Output of a DFT surrogate for materials that may not exist:

[ML-r²SCAN] ScAlF₆(110) (Fm3̄m, cubic): ionization potential = 10.06 eV
[ML-r²SCAN] NdClF₂(0001) (R3̄m, rhombohedral) (remark: 4f levels left out): ionization potential = 8.77 eV
[ML-r²SCAN] Ba4MgS5 (I4/mmm), (102) surface: ionization potential = 4.30 eV
[ML-r²SCAN] NaC₂N₃(001) (P2₁/c, monoclinic): ionization potential = 6.25 eV